Surrogate-model predictions

* monoclinic hafnium oxide in P21/c, O-site P next to Hf-site Ta (P_O–Ta_Hf): estimated HSE (remark: shallow levels aren't counted) transition level (2+/0) above Ev 2.17 eV
* wurtzite gallium nitride, Ga-site Mg next to N-site Te (Mg_Ga–Te_N): estimated HSE (remark: shallow levels aren't counted) triple donor level (3+/2+) above Ev 0.12 eV
* monoclinic zirconia, Zr-site Ti next to Zr-site Ti (Ti_Zr–Ti_Zr): estimated HSE (remark: shallow levels aren't counted) double acceptor level (1-/2-) above Ev 3.96 eV
* rutile TiO2 in P42/mnm, Al on Ti's site next to Br on O's site: ML-HSE (remark: shallow levels aren't counted) transition level (2+/0) above Ev 0.6 eV
* ZB gallium arsenide, Ga-site Ag next to As-site Si (Ag_Ga–Si_As): ML-estimated HSE (remark: shallow levels aren't counted) acceptor level (0/1-) above Ev 0.05 eV
* alpha-alumina, O-site Si next to a H interstitial defect (Si_O–H_i): ML-estimated HSE (remark: shallow levels aren't counted) transition level (1-/3-) above Ev 7.36 eV
* HfSiO4 in I41/amd, Re on Hf's site next to interstitial C: surrogate HSE (remark: shallow levels aren't counted) transition level (7+/6+) above Ev 0.98 eV
* diamond cubic silicon in Fd-3m, substitutional C atom next to a substitutional Pd atom (C_Si–Pd_Si): estimated HSE (remark: shallow levels aren't counted) acceptor level (0/1-) above Ev 0.95 eV
* monoclinic ordered Hf0.5Zr0.5O2 in Pc, Zr-site Ca next to Hf-site In (Ca_Zr–In_Hf), an ordered alloy: ML-predicted HSE (remark: shallow levels aren't counted) acceptor level (0/1-) above Ev 0.89 eV
* 4H-silicon carbide, Si-site Sc next to a K interstitial defect (Sc_Si–K_i): ML-estimated HSE (remark: shallow levels aren't counted) donor level (1+/0) above Ev 0.15 eV